Machine-learning estimates for possibly hypothetical materials (not simulated directly).

- monoclinic VN2F4 (space group P2/m): ML-r2SCAN+U+rVV10 estimated least direct gap 2.01 eV
- rhombohedral Cs2WCl6 (space group R-3): ML-r2SCAN+U+rVV10 estimated least direct gap 1.52 eV